Within ML-r2SCAN meta-GGA, Co3MgSi10SmTb3 (space group Pm) is found to have a longitudinal wave speed cL of 5.79 km s⁻¹.
Cs2MoSe4 (cesium molybdenum selenide) (space group Pnma) was studied in ML-r2SCAN+rVV10, where its predicted minimum direct band gap equals 1.37 eV.